Surrogate-model predictions

- YNi₂(100)/tetragonal hafnium oxide (001) interface: ML-r2SCAN+rVV10 (remark: this method failed a lab check: work of separation) work of separation W_sep 2.35 J/m^2
- CaZn₂P₂(0001)/hafnium trisulfide (001) interface: ML-r2SCAN+rVV10 work of separation W_sep 0.42 J/m^2
- tetragonal barium titanate (210)/SrAgP(101̄0) interface: ML-r2SCAN+rVV10 work of separation W_sep 1.01 J/m^2
- rhenium(0001)/B₁₃C₂(011̄5) interface: ML-r2SCAN+rVV10 work of separation W_sep 4.69 J/m^2
- silver subfluoride (101̄0)/tantalum diboride (101̄1) interface: ML-r2SCAN+rVV10 work of separation W_sep 2 J/m^2
- VNi₃(001)/magnesium telluride (112̄0) interface: ML-r2SCAN+rVV10 (remark: this method failed a lab check: work of separation) work of separation W_sep 1.53 J/m^2
- nickel antimonide (101̄1)/SrAgP(101̄0) interface: ML-r2SCAN+rVV10 (remark: this method failed a lab check: work of separation) work of separation W_sep 1.46 J/m^2
- copper indium diselenide (110)/rubidium chloride (110) interface: ML-r2SCAN+rVV10 work of separation W_sep 0.32 J/m^2
- scandium monogermanide (010)/neodymium oxide (011̄1) interface: ML-r2SCAN+rVV10 (remark: this method failed a lab check: work of separation) work of separation W_sep 1.44 J/m^2
- C2/m Ni3Sn4(100) on Pm-3n Nb3Sn(100): ML-r2SCAN+rVV10 work of separation W_sep 3.5 J/m^2
- R-3m Ti5Al2C3(0001) on Pmmn CuTe(001): ML-r2SCAN+rVV10 work of separation W_sep 2.47 J/m^2
- PtCoO₂(0001)/gallium(100) interface: ML-r2SCAN+rVV10 work of separation W_sep 5.07 J/m^2
- Nb₅Te₄(100)/ZrW₂(110) interface: ML-r2SCAN+rVV10 work of separation W_sep 2.07 J/m^2
- CuAu(101) on NiGe(111) (MnP structure): ML-r2SCAN+rVV10 (remark: this method has passed no lab check, and failed one on pairs that react) work of separation W_sep 2.33 J/m^2
- Mo₃B₂(100)/zinc gallium telluride (100) interface: ML-r2SCAN+rVV10 (remark: this method failed a lab check: work of separation) work of separation W_sep 1.87 J/m^2
- silver(001)/lanthanum oxybromide (001) interface: ML-r2SCAN+rVV10 (remark: this method failed a lab check: a work of adhesion's change between two substrates) work of separation W_sep 0.43 J/m^2